Estimated by a model fitted to DFT

We ran estimated r2SCAN+rVV10 on KH(100) on top of SrO(100) and found that its work of separation is 0.3 J/m².
We ran estimated r2SCAN+rVV10 on Im-3m Mo(100) on P63mc GaN(10-10) (remark: this method failed a lab check: work of separation) and found that its work of separation is 3 J/m².
We ran estimated r2SCAN+rVV10 on Li(111) on top of TaO2(100) and found that its work of separation is 1.4 J/m².
When Cu6Sn5(100) on top of RbTmO2(10-14) is calculated with estimated r2SCAN+rVV10 (remark: this method failed a lab check: work of separation), the work of separation is 0.9 J/m².
We ran estimated r2SCAN+rVV10 on Pd(111) on top of TaNi2(001) and found that its work of separation is 4.4 J/m².
When Cu3Ge(001) on top of PrMg(110) is calculated with estimated r2SCAN+rVV10, the work of separation is 2.3 J/m².
When MoSi2(101) on top of Ta2GaC(0001) is calculated with estimated r2SCAN+rVV10, the work of separation is 4.8 J/m².
When cubic NbN(100) on top of Hf5Si3(10-10) is calculated with estimated r2SCAN+rVV10, the work of separation is 3.4 J/m².
We ran estimated r2SCAN+rVV10 on AgMg(110) on ZrO2(110) (polar orthorhombic hafnia structure) (remark: this method failed a lab check: a work of adhesion's change between two substrates) and found that its work of separation is 1.3 J/m².
When NiAl(110) in contact with W2B(101) is calculated with estimated r2SCAN+rVV10 (remark: this method has passed no lab check, and failed one on pairs that react), the work of separation is 4 J/m².
We ran estimated r2SCAN+rVV10 on Pm-3m HoTl(100) on I4/m Hf5Te4(100) and found that its work of separation is 1.6 J/m².
When Ba3In2O6(001) on top of La2O2S(01-11) is calculated with estimated r2SCAN+rVV10, the work of separation is 0.6 J/m².
We ran estimated r2SCAN+rVV10 on Hf5Te4(100) on top of La2TiO5(001) (remark: this method failed a lab check: work of separation) and found that its work of separation is 1.7 J/m².
We ran estimated r2SCAN+rVV10 on Pm-3m SrMg(111) on Fm-3m TiN(100) and found that its work of separation is 1.2 J/m².
When NdSb(100) on top of NbP(101) is calculated with estimated r2SCAN+rVV10, the work of separation is 1.7 J/m².
When Hf(0001) on YB6(111) (calcium hexaboride structure) is calculated with estimated r2SCAN+rVV10 (remark: this method has passed no lab check, and failed one on pairs that react), the work of separation is 3.5 J/m².
We ran estimated r2SCAN+rVV10 on Cr(110) on SrHfO3(001) (orthorhombic perovskite structure) (remark: this method failed a lab check: a work of adhesion's change between two substrates) and found that its work of separation is 2.1 J/m².
When Nb2O5(001) on top of Y2GeO5(20-1) is calculated with estimated r2SCAN+rVV10, the work of separation is 1.9 J/m².
We ran estimated r2SCAN+rVV10 on WC(10-10) on top of Ca4P2O(110) (remark: this method failed a lab check: work of separation) and found that its work of separation is 1.1 J/m².
We ran estimated r2SCAN+rVV10 on Ga(111) on top of TiC(100) and found that its work of separation is 2 J/m².
We ran estimated r2SCAN+rVV10 on BaAg2(011) on top of Cu(100) and found that its work of separation is 1.9 J/m².
When Fm-3m ScSb(100) on Pmmn TaNi3(001) is calculated with estimated r2SCAN+rVV10, the work of separation is 2.5 J/m².
When BaAg2(011) on top of Ba2ZnAs2(010) is calculated with estimated r2SCAN+rVV10 (remark: this method failed a lab check: work of separation), the work of separation is 0.7 J/m².
We ran estimated r2SCAN+rVV10 on TbZn(111) on top of TaSi2(0001) and found that its work of separation is 3.3 J/m².